Machine-learning estimates (not simulated directly):

When the (11-20) surface of Be5Se4S [R3m] is calculated with ML-r2SCAN+rVV10, the ionization energy is 6.27 eV.
When bilayer As2O3 is calculated with ML-r2SCAN+rVV10 (remark: this method failed a lab check), the interlayer separation energy is 0.285 J/m^2.